According to an ML model of a dielectric-dependent hybrid + spin-orbit coupling, the β-Al1.25Ga0.75O3–β-Al0.5Ga1.5O3 heterointerface, strained to β-AlGaO3 (010) (remark: this method failed a lab check) has a CBO (β-Al0.5Ga1.5O3 relative to β-Al1.25Ga0.75O3) of -0.86 eV.
According to an ML model of a dielectric-dependent hybrid + spin-orbit coupling, the Ba0.5Pb0.5TiO3–LaAl0.25Lu0.75O3 heterointerface, strained to CaSnO3 (001) (remark: this method failed a lab check) has a CBO (LaAl0.25Lu0.75O3 relative to Ba0.5Pb0.5TiO3) of 3.48 eV.
At the ML model of a dielectric-dependent hybrid + spin-orbit coupling level, the Ba0.5Ca0.5TiO3–K0.5Ag0.5Nb0.5Sb0.5O3 heterointerface, strained to LaAlO3 (001) (remark: this method failed a lab check) shows a CBO (K0.5Ag0.5Nb0.5Sb0.5O3 relative to Ba0.5Ca0.5TiO3) of 0.62 eV.
At the ML model of a dielectric-dependent hybrid + spin-orbit coupling level, the β-Al1.5Ga0.5O3–β-Al0.75In0.25GaO3 heterointerface, strained to β-In0.25Ga1.75O3 (001) (remark: this method failed a lab check) shows a CBO (β-Al0.75In0.25GaO3 relative to β-Al1.5Ga0.5O3) of -0.76 eV.
At the ML model of a dielectric-dependent hybrid + spin-orbit coupling level, β-In0.25Ga1.75O3/β-AlIn0.5Ga0.5O3 on β-Al1.5In0.5O3(−201) (remark: this method failed a lab check) shows a CBO (β-AlIn0.5Ga0.5O3 relative to β-In0.25Ga1.75O3) of 0.35 eV.
At the ML model of a dielectric-dependent hybrid + spin-orbit coupling level, the CaSnO3–SrHfO3 heterointerface, strained to PrScO3 (001) (remark: this method failed a lab check) shows a CBO (SrHfO3 relative to CaSnO3) of 1.98 eV.
At the ML model of a dielectric-dependent hybrid + spin-orbit coupling level, LaAl0.5Sc0.5O3/LaSc0.75In0.25O3 on Sr0.5Ca0.5Hf0.25Sn0.75O3(001) (remark: this method failed a lab check) shows a CBO (LaSc0.75In0.25O3 relative to LaAl0.5Sc0.5O3) of 0.21 eV.
At the ML model of a dielectric-dependent hybrid + spin-orbit coupling level, NaTa0.25Nb0.75O3/CaGeO3 on GdScO3(001) (remark: this method failed a lab check) shows a CBO (CaGeO3 relative to NaTa0.25Nb0.75O3) of 0.13 eV.
At the ML model of a dielectric-dependent hybrid + spin-orbit coupling level, the BiScO3–La0.5Y0.5LuO3 heterointerface, strained to BiScO3 (001) (remark: this method failed a lab check) shows a CBO (La0.5Y0.5LuO3 relative to BiScO3) of 2.72 eV.
At the ML model of a dielectric-dependent hybrid + spin-orbit coupling level, the PbTiO3–LaAl0.25Sc0.75O3 heterointerface, strained to Ba0.5Pb0.5TiO3 (001) (remark: this method failed a lab check) shows a CBO (LaAl0.25Sc0.75O3 relative to PbTiO3) of 2.88 eV.
At the ML model of a dielectric-dependent hybrid + spin-orbit coupling level, AgNbO3/K0.5Na0.5NbO3 on KNb0.5Sb0.5O3(001) (remark: this method failed a lab check) shows a CBO (K0.5Na0.5NbO3 relative to AgNbO3) of 0.09 eV.
According to an ML model of a dielectric-dependent hybrid + spin-orbit coupling, KTaO3/SrSnO3 on SrZrO3(001) (remark: this method failed a lab check) has a CBO (SrSnO3 relative to KTaO3) of -0.06 eV.
At the ML model of a dielectric-dependent hybrid + spin-orbit coupling level, SrGeO3/SrTiO3 on GdScO3(001) (remark: this method failed a lab check) shows a CBO (SrTiO3 relative to SrGeO3) of 1.34 eV.
At the ML model of a dielectric-dependent hybrid + spin-orbit coupling level, KTa0.75Nb0.25O3/La0.5Y0.5ScO3 on Ba0.5Pb0.5SnO3(001) (remark: this method failed a lab check) shows a CBO (La0.5Y0.5ScO3 relative to KTa0.75Nb0.25O3) of 2.67 eV.
According to an ML model of a dielectric-dependent hybrid + spin-orbit coupling, the SrHf0.5Ti0.5O3–PbZrO3 heterointerface, strained to BaSnO3 (001) (remark: this method failed a lab check) has a CBO (PbZrO3 relative to SrHf0.5Ti0.5O3) of -0.12 eV.
At the ML model of a dielectric-dependent hybrid + spin-orbit coupling level, PbTiO3/CaZrO3 on KTaO3(001) (remark: this method failed a lab check) shows a CBO (CaZrO3 relative to PbTiO3) of 2.30 eV.